Estimated by a model fitted to DFT

Task: estimate the estimated HSE06 result for the Cd-Fe pair (Cd_{Ga}–Fe_{Ga}) in gallium arsenide.
Answer: E_bind for neutral defects (energy cost of separating the pair) 0.21 eV

Task: estimate the estimated HSE06 result for In on Ge's site next to Si on Ge's site in diamond-cubic Ge (Fd-3m).
Answer: E_bind for neutral defects (energy cost of separating the pair) 0 eV

Q: What does ML-predicted HSE06 give for the Nb-Cu pair (Nb_{Zr}–Cu_{i}) in monoclinic zirconia?
A: The E_bind for Nb_{Zr}¹⁻ + Cu_{i}¹⁺ ⇌ (Nb_{Zr}-Cu_{i})⁰ (energy cost of separating the pair) is 0.65 eV.

Q: What does surrogate HSE06 give for the B-Sc pair (B_{Y}–Sc_{Y}) in bixbyite yttrium oxide?
A: The E_bind for B_{Y}²⁺ + Sc_{Y}⁰ ⇌ (B_{Y}-Sc_{Y})²⁺ (energy cost of separating the pair) is 0.44 eV.